Machine-learning estimates, not calculations

NaI(100) [Fm-3m] covered by Cu(100) [Fm-3m] was studied in surrogate r2SCAN+rVV10 (remark: this method failed a lab check: work of separation), where its work of separation equals 0.5 J/m².

Within surrogate r2SCAN+rVV10, AuZn(111) [Pm-3m] covered by YGe3(010) [Cmcm] is found to have a work of separation of 2.83 J/m².

Within surrogate r2SCAN+rVV10, GaAs(111)A [F-43m] covered by Ti5Al2C3(0001) [R-3m] (remark: this method failed a lab check: work of separation) is found to have a work of separation of 2.98 J/m².

P213 RhSi(111) on Pm-3m HfIr3(111) was studied in surrogate r2SCAN+rVV10, where its work of separation equals 4.23 J/m².

Ta2O5(100) [C2/c] covered by Zr3GeO8(101) [I-42m] was studied in surrogate r2SCAN+rVV10, where its work of separation equals 1.72 J/m².

P63/mcm Hf5Ge3(0001) on Pnnm NiSb2(010) was studied in surrogate r2SCAN+rVV10, where its work of separation equals 2.61 J/m².

Fd-3m MgCu2(100) on Cmcm ScGe(010) was studied in surrogate r2SCAN+rVV10, where its work of separation equals 2.03 J/m².

Within surrogate r2SCAN+rVV10, YB4(100) [P4/mbm] covered by PtSn(10-10) [P6_3/mmc] is found to have a work of separation of 2.14 J/m².

Within surrogate r2SCAN+rVV10, Ba2ZnSb2(010) [Ibam] covered by CuBS2(101) [I-42d] is found to have a work of separation of 1.11 J/m².

Within surrogate r2SCAN+rVV10, Nb4N5(100) [I4/m] covered by Mn2Au(110) [I4/mmm] is found to have a work of separation of 2.2 J/m².

Within surrogate r2SCAN+rVV10, the Sb(0001)–baddeleyite-type HfO2(001) interface (remark: this method failed a lab check: a work of adhesion's change between two substrates) is found to have a work of separation of 0.45 J/m².

Within surrogate r2SCAN+rVV10, KZnF3(110) [Pm-3m] covered by Mo(110) [Im-3m] (remark: this method failed a lab check: work of separation) is found to have a work of separation of 1.3 J/m².